# Learned estimates of DFT results for possibly hypothetical materials (not calculations)

crystal & functional & ΔG_seg at grain boundaries [eV] \\
\hline
Li in Ag at 700 K & ML-r²SCAN & -0.09 \\
Pd in Co at 500 K & ML-r²SCAN & -0.31 \\
Cd solute in Au at 550 K & ML-r²SCAN & -0.23 \\
Sn solute in Ru at 800 K & ML-r²SCAN & -0.69 \\
Hg solute in Cu at 400 K & ML-r²SCAN & -0.55 \\
Mn solute in Ir at 500 K & ML-r²SCAN & -0.17 \\
I solute in Ni at 850 K & ML-r²SCAN & -1.30 \\
Au solute in Al at 450 K & ML-r²SCAN & -0.46 \\